A fitted model's guesses for possibly hypothetical materials (not simulated directly)

[ML-r2SCAN+U] C14H18N2O5 (space group I-4), neutral N vacancy, N-rich: ΔEf = 2.24 eV
[ML-r²SCAN] Ca6LaGaSb5 (space group Immm), paired Ga-on-La and La-on-Ga antisites, charge: 0: formation energy of a close antisite pair = 1.84 eV
[ML-r2SCAN+rVV10 with HSE06 band edges] cubic TiCoSb(110)/orthorhombic MgTi2O5(001) stack: valence band offset of TiCoSb with respect to MgTi2O5 = 3.19 eV
[ML-r²SCAN] YZn2AuO4 (01-12) surface (space group P-3m1): ionization energy = 4.80 eV